# Approximate values from a learned model for real and hypothetical materials

ML-r2SCAN+rVV10 with HSE06 band edges predicts that Sr on Ba's site in BaMg2Sb2 in P-3m1 (in the growth that favours it most) (remark: further charges may be stable) has a ΔH$_{f}$ (E$_{F}$ = E$_{VBM}$ + E$_{g}$/2) of 0.0 eV. ML-r2SCAN+rVV10 with HSE06 band edges predicts that fluorine incorporated on the selenium sublattice in Ga$_{2}$TeSe$_{2}$ in I4$_{1}$md, #109 (in the growth that favours it most) (remark: further charges may be stable) has a ΔH$_{f}$ (E$_{F}$ = E$_{VBM}$ + E$_{g}$/2) of 1.6 eV. ML-r2SCAN with HSE06 band edges gives an arsenic antisite on the manganese site in Mn$_{6}$Ca$_{2}$SrGe$_{2}$As$_{4}$ in P$\bar{3}$m1, #164 (in the growth that favours it most) (remark: further charges may be stable) a ΔH$_{f}$ (E$_{F}$ = E$_{VBM}$ + E$_{g}$/2) of 2.1 eV. ML-r2SCAN with HSE06 band edges predicts that F on O's site in SiP2O7 in P63/m (in the growth that favours it most) (remark: further charges may be stable) has a ΔH$_{f}$ (E$_{F}$ = E$_{VBM}$ + E$_{g}$/2) of 1.4 eV. ML-r2SCAN+rVV10 with HSE06 band edges gives S on P's site in Ca3USc2P6 in C2/m (in the growth that favours it most) (remark: further charges may be stable) a ΔH$_{f}$ (E$_{F}$ = E$_{VBM}$ + E$_{g}$/2) of 0.2 eV. an ML model of the study of a defect (r2SCAN, against HSE06's band edges) predicts that interstitial H in AgCuHgSiTe4 in P2 (remark: further charges may be stable) has a mid-gap defect formation energy in the most favourable chemical-potential limit of 1.6 eV. ML-r2SCAN with HSE06 band edges predicts that Ho on Ca's site in CaIn2O4 in Fd-3m (in the growth that favours it most) (remark: further charges may be stable) has a ΔH$_{f}$ (E$_{F}$ = E$_{VBM}$ + E$_{g}$/2) of -0.9 eV. ML-r2SCAN with HSE06 band edges predicts that a native arsenic interstitial in HfAs$_{2}$O$_{7}$ in C2/c, #15 (in the growth that favours it most) (remark: further charges may be stable) has a ΔH$_{f}$ (E$_{F}$ = E$_{VBM}$ + E$_{g}$/2) of 3.5 eV. an ML model of the study of a defect (r2SCAN, against HSE06's band edges) gives hydrogen in an interstitial position in InZn$_{2}$AgSe$_{4}$ in I$\bar{4}$2m, #121 (remark: further charges may be stable) a mid-gap defect formation energy in the most favourable chemical-potential limit of 1.4 eV. ML-r2SCAN+rVV10 with HSE06 band edges gives hafnium incorporated on the dysprosium sublattice in DyNaSe$_{2}$ in R$\bar{3}$m, #166 (in the growth that favours it most) (remark: further charges may be stable) a ΔH$_{f}$ (E$_{F}$ = E$_{VBM}$ + E$_{g}$/2) of -0.5 eV. ML-r2SCAN with HSE06 band edges predicts that nitrogen incorporated on the oxygen sublattice in PbFeO$_{3}$ in P2$_{1}$/m, #11 (in the growth that favours it most) (remark: further charges may be stable) has a ΔH$_{f}$ (E$_{F}$ = E$_{VBM}$ + E$_{g}$/2) of 3.6 eV. an ML model of the study of a defect (r2SCAN, against HSE06's band edges) predicts that hydrogen in an interstitial position in Zn$_{2}$SiSe$_{3}$ in P1, #1 (remark: further charges may be stable) has a mid-gap defect formation energy in the most favourable chemical-potential limit of 1.3 eV. ML-r2SCAN with HSE06 band edges predicts that fluorine incorporated on the oxygen sublattice in MgSr$_{2}$Ge$_{2}$O$_{7}$ in P$\bar{4}$2$_{1}$m, #113 (in the growth that favours it most) (remark: further charges may be stable) has a ΔH$_{f}$ (E$_{F}$ = E$_{VBM}$ + E$_{g}$/2) of 0.6 eV. ML-r2SCAN with HSE06 band edges predicts that a nitrogen antisite on the arsenic site in CdSiAsN in I2$_{1}$2$_{1}$2$_{1}$, #24 (in the growth that favours it most) (remark: further charges may be stable) has a ΔH$_{f}$ (E$_{F}$ = E$_{VBM}$ + E$_{g}$/2) of 2.2 eV. ML-r2SCAN with HSE06 band edges gives lithium incorporated on the magnesium sublattice in AlMg$_{2}$CuSe$_{4}$ in I$\bar{4}$2m, #121 (in the growth that favours it most) (remark: further charges may be stable) a ΔH$_{f}$ (E$_{F}$ = E$_{VBM}$ + E$_{g}$/2) of 0.0 eV. ML-r2SCAN with HSE06 band edges predicts that Pr on Ba's site in BaTe4O9 in C2/c (in the growth that favours it most) (remark: further charges may be stable) has a ΔH$_{f}$ (E$_{F}$ = E$_{VBM}$ + E$_{g}$/2) of 0.8 eV. ML-r2SCAN with HSE06 band edges predicts that cobalt incorporated on the oxygen sublattice in CuYO$_{2}$ in R$\bar{3}$m, #166 (in the growth that favours it most) (remark: further charges may be stable) has a ΔH$_{f}$ (E$_{F}$ = E$_{VBM}$ + E$_{g}$/2) of 5.7 eV. ML-r2SCAN with HSE06 band edges predicts that a zinc antisite on the silicon site in ZnCu$_{2}$SiS$_{4}$ in I$\bar{4}$2m, #121 (in the growth that favours it most) (remark: further charges may be stable) has a ΔH$_{f}$ (E$_{F}$ = E$_{VBM}$ + E$_{g}$/2) of 0.9 eV. ML-r2SCAN with HSE06 band edges gives As on S's site in Cu2CdSiSe2S2 in C2 (in the growth that favours it most) (remark: further charges may be stable) a ΔH$_{f}$ (E$_{F}$ = E$_{VBM}$ + E$_{g}$/2) of 0.9 eV. ML-r2SCAN with HSE06 band edges predicts that a cadmium antisite on the rhodium site in Rh$_{2}$CdSe$_{4}$ in Fd$\bar{3}$m, #227 (in the growth that favours it most) (remark: further charges may be stable) has a ΔH$_{f}$ (E$_{F}$ = E$_{VBM}$ + E$_{g}$/2) of 1.0 eV. ML-r2SCAN with HSE06 band edges predicts that carbon incorporated on the antimony sublattice in HgSb in Pbca, #61 (in the growth that favours it most) (remark: further charges may be stable) has a ΔH$_{f}$ (E$_{F}$ = E$_{VBM}$ + E$_{g}$/2) of 3.7 eV. an ML model of the study of a defect (r2SCAN+rVV10, against HSE06's band edges) predicts that aluminum incorporated on the cadmium sublattice in Cd$_{3}$K$_{2}$TeS$_{3}$ in Pna2$_{1}$, #33 (remark: further charges may be stable) has a mid-gap defect formation energy in the most favourable chemical-potential limit of -0.1 eV. ML-r2SCAN with HSE06 band edges predicts that the iron vacancy in arsenopyrite (FeAsS) (in the growth that favours it most) (remark: further charges may be stable) has a ΔH$_{f}$ (E$_{F}$ = E$_{VBM}$ + E$_{g}$/2) of 2.5 eV. ML-r2SCAN with HSE06 band edges gives As on S's site in CuHg2AlS4 in I-4 (in the growth that favours it most) (remark: further charges may be stable) a ΔH$_{f}$ (E$_{F}$ = E$_{VBM}$ + E$_{g}$/2) of 1.1 eV. ML-r2SCAN with HSE06 band edges gives zirconium incorporated on the lutetium sublattice in NbLuO$_{4}$ in P2/c, #13 (in the growth that favours it most) (remark: further charges may be stable) a ΔH$_{f}$ (E$_{F}$ = E$_{VBM}$ + E$_{g}$/2) of -1.3 eV. ML-r2SCAN+rVV10 with HSE06 band edges gives tellurium incorporated on the antimony sublattice in Rb$_{3}$Sb in P6$_{3}$/mmc, #194 (in the growth that favours it most) (remark: further charges may be stable) a ΔH$_{f}$ (E$_{F}$ = E$_{VBM}$ + E$_{g}$/2) of -0.2 eV. ML-r2SCAN with HSE06 band edges predicts that Zr on Nb's site in KNaLaNbO5 in P4/nmm (in the growth that favours it most) (remark: further charges may be stable) has a ΔH$_{f}$ (E$_{F}$ = E$_{VBM}$ + E$_{g}$/2) of -0.6 eV. ML-r2SCAN with HSE06 band edges predicts that a calcium antisite on the nitrogen site in CoCa$_{4}$N$_{4}$ in P$\bar{1}$, #2 (in the growth that favours it most) (remark: further charges may be stable) has a ΔH$_{f}$ (E$_{F}$ = E$_{VBM}$ + E$_{g}$/2) of 3.5 eV. ML-r2SCAN with HSE06 band edges predicts that carbon incorporated on the sulfur sublattice in HgZn$_{2}$S$_{3}$ in Fdd2, #43 (in the growth that favours it most) (remark: further charges may be stable) has a ΔH$_{f}$ (E$_{F}$ = E$_{VBM}$ + E$_{g}$/2) of 4.8 eV. an ML model of the study of a defect (r2SCAN, against HSE06's band edges) predicts that N on Se's site in Zn2Al2Se5 in C2 (remark: further charges may be stable) has a mid-gap defect formation energy in the most favourable chemical-potential limit of 1.7 eV. ML-r2SCAN with HSE06 band edges predicts that F on O's site in SrSb2O4 in C2/m (in the growth that favours it most) (remark: further charges may be stable) has a ΔH$_{f}$ (E$_{F}$ = E$_{VBM}$ + E$_{g}$/2) of 0.3 eV. an ML model of the study of a defect (r2SCAN, against HSE06's band edges) gives hydrogen in an interstitial position in Al$_{2}$BeSe$_{4}$ in I$\bar{4}$2m, #121 (remark: further charges may be stable) a mid-gap defect formation energy in the most favourable chemical-potential limit of 1.8 eV.